Estimated by a model fitted to DFT

Q: What does ML-predicted r²SCAN+rVV10 give for bcc Li (110)/cubic Fe3O4 (110)?
A: The work of separation is 1.9 J/m².

Q: What does ML-predicted r²SCAN+rVV10 give for orthorhombic Y3Ge5 (010)/β′-NbRu (101)?
A: The work of separation is 2.9 J/m².

Q: What does ML-predicted r²SCAN+rVV10 give for tetragonal TiAl (101)/fcc Ni (110)?
A: The work of separation is 4.9 J/m².

Task: estimate the ML-predicted r²SCAN+rVV10 result for α-MoB (001)/trigonal Te (10-10) (remark: this method failed a lab check: work of separation).
Answer: work of separation 1.6 J/m²

Task: estimate the ML-predicted r²SCAN+rVV10 result for anti-Ruddlesden–Popper Ca4Bi2O (001)/CaFe2O4-type SrY2O4 (001).
Answer: work of separation 0.9 J/m²

Q: What does ML-predicted r²SCAN+rVV10 give for CsCl-type ThTe (110)/cubic SrS (100) (remark: this method failed a lab check: work of separation)?
A: The work of separation is 0.7 J/m².

Q: What does ML-predicted r²SCAN+rVV10 give for α-Pt2Si (112)/fcc Al (110)?
A: The work of separation is 3.1 J/m².

Q: What does ML-predicted r²SCAN+rVV10 give for orthorhombic SrRuO3 (010)/orthorhombic Cu3Sn (001)?
A: The work of separation is 1.7 J/m².

Task: estimate the ML-predicted r²SCAN+rVV10 result for tetragonal Hf3Si2 (100)/α-Ti2Se (100).
Answer: work of separation 3.1 J/m²

Q: What does ML-predicted r²SCAN+rVV10 give for cubic CaS (100)/trigonal Pr2O3 (0001)?
A: The work of separation is 0.7 J/m².

Q: What does ML-predicted r²SCAN+rVV10 give for fcc Cu (100)/cubic NbO (100)?
A: The work of separation is 3.1 J/m².

Q: What does ML-predicted r²SCAN+rVV10 give for orthorhombic Cu2GeTe3 (101)/tetragonal YB4 (100)?
A: The work of separation is 2.1 J/m².

Task: estimate the ML-predicted r²SCAN+rVV10 result for Pm-3m TiRe(110) on I-42d CdSnAs2(101) (remark: this method failed a lab check: work of separation).
Answer: work of separation 2.8 J/m²

Q: What does ML-predicted r²SCAN+rVV10 give for Pt(001) on Ta-ended TaB2(0001) (aluminium diboride structure) (remark: this method has passed no lab check, and failed one on pairs that react)?
A: The work of separation is 6.8 J/m².

Task: estimate the ML-predicted r²SCAN+rVV10 result for cubic YSb (100)/TiO2 (110) (P42/mnm) (remark: this method failed a lab check: work of separation).
Answer: work of separation 1 J/m²

Q: What does ML-predicted r²SCAN+rVV10 give for P63/mmc Ru(10-10) on P-3m1 ThCu2P2(0001) (remark: this method failed a lab check: work of separation)?
A: The work of separation is 3 J/m².